* Sr9Cu2Zn4O14 (C2/m, #12): ML-r2SCAN electron mass (along c) 0.45 m_e
* Rb2MgSnF6 (R-3, #148): ML-r2SCAN+rVV10 electron mass (along c) 1.21 m_e
* CsLi2Bi (Pmmn, #59): ML-r2SCAN+rVV10 electron mass (along c) 0.191 m_e
* Ba2Gd3Cr3Ti2O15 (Cmmm, #65): ML-r2SCAN+U electron mass (along c) 2.42 m_e
* LaHClF (R3m): ML-r2SCAN+rVV10 electron mass (along c) 10.8 m_e
* K2Li2PaS4 (C2/m, #12): ML-r2SCAN+rVV10 electron mass (along c) 6.6 m_e
* LaGaN2 (Pnma, #62): ML-r2SCAN electron mass (along c) 0.72 m_e
* Tl2CdSnCl6 (R3): ML-r2SCAN+rVV10 electron mass (along c) 0.55 m_e
* KAsBrCl (P4mm, #99): ML-r2SCAN+rVV10 electron mass (along c) 1.61 m_e
* Al2SeO2 (Imm2, #44): ML-r2SCAN electron mass (along c) 0.48 m_e
* BaCu3(GeO4)3 (Imma, #74): ML-r2SCAN+U electron mass (along c) 7.1 m_e
* AgBi2YS5 (Cmc21, #36): ML-r2SCAN electron mass (along c) 0.64 m_e
* Ta3AlN6O24 (R3, #146): ML-r2SCAN electron mass (along c) 8.8 m_e
* Na5Eu4Si4O16F (I-4): ML-r2SCAN electron mass (along c) 21.9 m_e
* TlHgInI2 (P21/m): ML-r2SCAN+rVV10 electron mass (along c) 0.36 m_e
* RbZnAlF6 (Imma): ML-r2SCAN electron mass (along c) 0.58 m_e